Calculated results with some random noise added

4H-SiC (P63mc), complex formed by a Ti dopant on a Si site and a Ga dopant on a Si site by approximate HSE06 → binding energy of the complex (isolated defects minus complex) for neutral pair from neutral constituents -0.4 eV